Keep in mind that the ML-estimated C11 of Na₀.₉₆Ag₀.₀₄I is 30 GPa.